a-Ba29Ge36Te35 by ML-r2SCAN+rVV10 (remark: a learned potential made the glass) => material density 5.3 g cm⁻³
a-Nb0.46Te0.23Ti0.21Sr0.1O2.13 by ML-r2SCAN+rVV10 (remark: a learned potential made the glass) => material density 4.7 g cm⁻³